Learned estimates of DFT results for known or invented materials (not simulated directly)

compound & space group & case & method & remark & result \\
\hline
TiZn7Ni3Ge2Pd8 & P-3m1 & - & ML-r2SCAN & - & rigidity modulus 31.7 GPa \\
Al0.5625Ga0.4375N/In0.3125Al0.25Ga0.4375N on GaN(0001) & - & - & ML-HSE06 + spin-orbit coupling & this method failed a lab check & conduction band lineup (second layer measured from the first layer) -1.21 eV \\
Cu$_2$Si$_2$Tm & #139 & (001) surface & ML-r2SCAN & - & workfunction 3.36 eV \\
cesium fluoride (110)/aluminum niobate (001) junction & - & - & ML-r2SCAN+rVV10 with HSE06 band edges & - & valence band lineup (film measured from the substrate) -0.59 eV \\
amorphous Si$_{0.61}$Al$_{0.33}$Ca$_{0.06}$O$_x$N$_y$ (N/(N+O) = 0.14) & - & - & ML-r2SCAN & a learned potential made the glass & static dielectric constant 6.27 \\
film of rhodium on aluminum phosphide (001) & - & - & ML-r2SCAN & - & interface energy per unit area -0.69 J m-2 \\
gold(111) on a magnesium titanate (0001) substrate & - & - & ML-r2SCAN+rVV10 with HSE06 band edges & - & n-type Schottky barrier 3.33 eV \\
CHf$_{16}$Lu$_6$Os$_6$ & #164 & - & ML-r2SCAN & - & incompressibility 123 GPa \\
Al$_{10}$O$_4$S$_6$Se$_5$ & #5 & - & ML-DD-r2SCANH with spin-orbit coupling & - & predicted energy gap 4.42 eV \\
amorphous La$_{0.62}$Nb$_{0.33}$Hf$_{0.05}$O$_{1.855}$ & - & - & ML-r2SCAN with HSE06's shift & a learned potential made the glass; this method failed a lab check & predicted Tauc gap 4.70 eV \\
amorphous Si$_{0.67}$Mg$_{0.16}$Y$_{0.13}$Ti$_{0.04}$O$_x$N$_y$ (N/(N+O) = 0.23) & - & - & ML-r2SCAN & a learned potential made the glass & predicted E$_g$ (with band tails) 2.82 eV \\
Al$_{12}$Fe$_{59}$Ge$_9$Ti$_{20}$ glass & - & - & ML-r2SCAN & a learned potential made the glass & energy of formation ΔE$_f$ -0.07 eV per atom \\
SnTiO4 & P1 & - & ML-r2SCAN+rVV10 & - & formation energy -2.63 eV per atom \\
C$_3$GaNSi$_3$ & #38 & - & ML-r2SCANh & - & electronic contribution to the dielectric constant 6.07 \\
film of copper disulfide on silicon(001) & - & - & ML-r2SCAN with HSE06 band edges & this method failed a lab check & n-type Schottky barrier 0.19 eV \\
Co$_3$Au/a-HfO$_2$ interface & - & - & ML-r2SCAN & a learned potential made the glass; this method failed a lab check & effective gate work function φ$_m$,eff 4.46 eV \\